Machine-learning estimates, not calculations

ML-estimated HSE06 run on 4H-SiC [P63mc], Ag on C's site next to Ti on C's site (remark: shallow levels aren't counted) finished: (+3/+2) level measured from the valence band maximum = 0.02 eV
estimated HSE06 run on monoclinic HfO2, V_Hf vacancy beside the Hf vacancy finished: binding energy of the complex formed via v_Hf(-4) + v_Hf(-4) → v_Hf–v_Hf(-8) = -1.76 eV